Estimates, from a fitted model

ML-estimated c-axis length [Å]
LiScSe2 [No. 166]: 18.02
KYO2 [I41/amd]: 16.89
EuMnAsO [No. 129]: 9.97
Y2InRu [No. 123]: 8.16
NaOsS3 [No. 161]: 12.05
Sr2CuReO6 [No. 87]: 9.56
AsF6Fe [No. 148]: 16.43
NaNb6I11 [No. 182]: 12.14
CsGdTe2 [No. 140]: 23.12
Rb3Mo2F9 [No. 194]: 9.95
Sr2MnZn2P2O2 [I4/mmm]: 23.43
FeSe0.5S0.5 [No. 129]: 6.43
Sr2EuAs2 [No. 164]: 8.92
Sr2NiN2 [No. 139]: 13.00
Te4W3 [No. 148]: 11.81
Sr0.7Ca0.3H4O2 [I41/acd]: 12.72
Li2SrCd2Ge2 [No. 166]: 19.00
H3B6IO10 [No. 160]: 9.56
CaMg2Ge2 [No. 139]: 11.24
Cs2LiCoF6 [R-3m]: 13.88
Re3S7I7 [P31c]: 9.20
GdNi2O2C [No. 139]: 8.96
In2SnTe [No. 122]: 12.39
Sr2Cu3ErO6 [No. 123]: 9.99